formula	symmetry	functional	electron work function [eV]
Rh₅SnAs (100) surface	P4/mmm, no. 123	ML-r2SCAN	4.55